SrZr0.25Ti0.75O3/CaSnO3 heterojunction (substrate: PbHf0.25Ti0.75O3(001)) by an ML model of a dielectric-dependent hybrid with spin–orbit coupling (remark: this method failed a lab check) -> VBM of SrZr0.25Ti0.75O3 relative to CaSnO3 0.83 eV
La3Pt8Al19(0001) surface (space group P63/mmc) by ML-r2SCAN -> E_vac − EF 3.94 eV
GaN/Mg0.125Cd0.125Zn0.75O on GaN(0001) by ML-HSE06 with spin–orbit coupling (remark: this method failed a lab check) -> CBM of Mg0.125Cd0.125Zn0.75O relative to GaN -0.54 eV
B0.7Ti0.3O1.2N0.3/Si stack by ML-r²SCAN with hybrid band edges (remark: a learned potential made the glass; this method failed a lab check) -> conduction band discontinuity (barrier for electrons) 1.10 eV
ScGaBi2Te2Rh5 (space group Fm-3m) by ML-r2SCAN -> predicted band gap 0.00 eV
amorphous Sn50S50 oxide by ML-r2SCAN (remark: a learned potential made the glass) -> static dielectric constant 9.3
single-layer PdS2 supported on AuAl2(111) by ML-r²SCAN+rVV10 with HSE06 band edges (remark: this method failed a lab check) -> electron Schottky barrier 0.65 eV
C6H4Cu2N4Au2 (space group P21/c) by ML-r²SCAN+rVV10 -> E_f 0.16 eV/atom